Estimated by a model fitted to DFT

According to surrogate r2SCAN, Ge interstitial with charge +2 in TiO2 [I41/amd] (anatase) has a long-range migration barrier of 1.16 eV. According to ML-HSE06, vacancy-mediated Ta_Sc (V_Sc partner) [-1] in bixbyite Sc2O3 has a hopping barrier for long-range diffusion of 3.48 eV. According to estimated r2SCAN, the interstitial Sb atom with charge -1 in SnO [P4/nmm] (tetragonal) has a rate-limiting migration barrier of 0.78 eV. According to estimated r2SCAN, the 0 state of S_int in HfSiO4 (zircon-type) has a diffusion barrier of 0.5 eV. At the ML-estimated r2SCAN level, interstitial Si diffusion in BAs [F-43m] (zinc-blende, charge +2) shows a migration barrier of 1.57 eV. According to surrogate r2SCAN, Si(i)(-2) in θ-Al2O3 has a kinetic barrier to long-range diffusion of 0.72 eV. At the ML-HSE06 level, the +2 state of C_O with a neighbouring V_O in BeO (wurtzite) shows a migration barrier of 2.7 eV. According to ML-predicted r2SCAN, Zr_Cd with a neighbouring V_Cd [0] in zinc-blende CdTe has a migration energy of 1.34 eV. At the surrogate HSE06 level, the Bi interstitial with charge +3 in HfO2 [P21/c] (monoclinic) shows a long-range migration barrier of 2.33 eV. At the ML-predicted r2SCAN level, Ni migration by the interstitial mechanism in Si [Fd-3m] (diamond-cubic, charge +1) shows a migration barrier of 0.23 eV. At the ML-predicted HSE06 level, interstitial Pt atoms carrying total charge +4 in Ga2O3 [C2/m] (β-phase) shows a migration barrier of 1.8 eV. According to estimated r2SCAN, Ni in interstitial configuration [+2] in 4H-SiC has an energy barrier for diffusion (excluding formation) of 2.27 eV. At the ML-estimated r2SCAN level, diffusing Co interstitials carrying total charge +2 in Ge (diamond-cubic) shows an activation energy for migration of 0.37 eV. At the ML-predicted r2SCAN level, the +3 state of Cl(As) diffusing via V(As) in AlAs (zinc-blende) shows a migration energy of 2.38 eV. At the ML-estimated HSE06 level, vacancy-assisted P on N sites (with V_N) in charge state -1 in GaN [P63mc] (wurtzite) shows a rate-limiting migration barrier of 4.51 eV. According to ML-estimated r2SCAN, As on interstitial sites, q = +5 in quartz-type GeO2 has a hopping barrier for long-range diffusion of 1.53 eV.